Ag (111) [Fm-3m] contact to KZnF3 (110) [Pm-3m] by ML-r2SCAN+rVV10 with HSE06 band edges (remark: this method failed a lab check) => electron barrier 1.83 eV
CoBiCrTiO6 [Pc], (001) surface by ML-r2SCAN+U => surface energy 1.06 J/m²
BiHO6Se2 [Cc], sulfur-on-oxygen substitution (S_O), growth conditions most conducive to defect formation by ML-r2SCAN+rVV10 with HSE06 band edges (remark: further charges may be stable) => formation energy with Fermi level in mid gap 3.93 eV
As2CdSn [I-42d], As/Sn site exchange, charge: 0 by ML-r2SCAN+rVV10 => energy to exchange two nearby atoms 1.62 eV
InxGa1−xSb (x = 0.0625)/InAs1−xSbx (x = 0.125), pseudomorphic on In0.6875Ga0.3125As(001) by ML-HSE06 + SOC (remark: this method failed a lab check) => hole barrier from the first layer into the second 0.51 eV
NaLi2TaO4 [Pmn21], W on Ta's site by ML-hybrid DFT (HSE06) (remark: further charges may be stable) => transition level above valence band (+1/0) 4.56 eV
Li2Mn(SO4)2 [C2/c] by ML-r2SCAN+U => hole mass 12.7 m_e
Hf (10-10) [P63/mmc] contact to CaZrO3 (001) [Pnma] by ML-r2SCAN+rVV10 with HSE06 band edges (remark: this method failed a lab check) => electron barrier 0.90 eV
AgTa on top of amorphous HfO2, interfacial oxygen 7 nm⁻² by ML-DFT (r2SCAN) (remark: a learned potential made the glass) => unrelaxed work of separation 2.90 J/m²
xenotime-type AsHoO4, chlorine-on-oxygen substitution (Cl_O), growth conditions most conducive to defect formation by ML-r2SCAN with HSE06 band edges (remark: further charges may be stable) => formation energy with Fermi level in mid gap 2.44 eV
InAlP2 (110) with a La5Si3 overlayer by ML-DFT (r2SCAN) => interface energy -1.18 J/m²
In (101) [I4/mmm] contact to GdScO3 (110) [Pnma] by ML-r2SCAN+rVV10 with HSE06 band edges (remark: this method failed a lab check; 4f levels left out) => electron barrier 2.63 eV